Machine-learning estimates, not calculations

At the ML-estimated HSE06 level, C_Ge–Clᵢ in rutile GeO₂ (remark: shallow levels aren't counted) shows a (3+/2+) thermodynamic transition level above the valence band edge of 0.23 eV. At the estimated HSE06 level, Coᵢ–Hᵢ in diamond cubic Si (remark: shallow levels aren't counted) shows a (2+/0) thermodynamic transition level above the valence band edge of 0.06 eV. According to ML-HSE06, C_Ga–Na_Ga in wurtzite GaN (remark: shallow levels aren't counted) has a (+/0) thermodynamic transition level above the valence band edge of 0.48 eV. According to surrogate HSE06, Ba_Zr–C_O in monoclinic HfZrO₄ (hafnium zirconium oxide) in Pc (an ordered alloy) (remark: shallow levels aren't counted) has a (2−/4−) thermodynamic transition level above the valence band edge of 4.12 eV. At the estimated HSE06 level, Cᵢ–Liᵢ in β-Ga₂O₃ (remark: shallow levels aren't counted) shows a (3+/2+) thermodynamic transition level above the valence band edge of 2.04 eV. At the ML-predicted HSE06 level, Crᵢ–Niᵢ in 4H-SiC (remark: shallow levels aren't counted) shows a (0/−) thermodynamic transition level above the valence band edge of 3.02 eV. At the ML-estimated HSE06 level, C_Zn–Cu_Zn in B4 ZnO (remark: shallow levels aren't counted) shows a (2+/+) thermodynamic transition level above the valence band edge of 1.82 eV. At the ML-estimated HSE06 level, B_Sn–Mg_Sn in tetragonal rutile SnO₂ (remark: shallow levels aren't counted) shows a (2−/3−) thermodynamic transition level above the valence band edge of 2.11 eV. According to surrogate HSE06, Re on Zr's site next to Zn on Zr's site in monoclinic ZrO2 in P21/c (remark: shallow levels aren't counted) has a (0/−) thermodynamic transition level above the valence band edge of 3.24 eV. At the ML-estimated HSE06 level, As_Si–B_Si in alpha-quartz SiO₂ (remark: shallow levels aren't counted) shows a (0/2−) thermodynamic transition level above the valence band edge of 5.4 eV. At the ML-HSE06 level, Fe_Al–Ga_Al in α-Al₂O₃ in R3̄c (remark: shallow levels aren't counted) shows a (+/0) thermodynamic transition level above the valence band edge of 1.15 eV. According to estimated HSE06, Ag on Ge's site next to As on Si's site in zinc-blende SiGe in F-43m (an ordered alloy) (remark: shallow levels aren't counted) has a (+/0) thermodynamic transition level above the valence band edge of 0.06 eV. At the surrogate HSE06 level, Mg_C–Te_C in cubic diamond (C) (remark: shallow levels aren't counted) shows a (+/0) thermodynamic transition level above the valence band edge of 2.47 eV. According to ML-HSE06, Fe_Hf–Zr_Hf in baddeleyite-type HfO₂ (remark: shallow levels aren't counted) has a (0/−) thermodynamic transition level above the valence band edge of 1.14 eV.